A fitted model's guesses for materials that may not exist (not first-principles results)

[ML-DFT-r2SCAN] Ba2Au3P in Pmm2: 13 component of the elastic stiffness tensor in Voigt notation = 39 GPa
[ML-DFT-r2SCAN] Mn3Mo4PbO16 in P2_1/m: 13 component of the elastic stiffness tensor in Voigt notation = 45 GPa